Surrogate-model predictions

Within estimated r2SCAN+rVV10, a film of ZrNi3(10-11) (P63/mmc) on Rh2P(100) (Fm-3m) is found to have a work of separation of 4.83 J/m².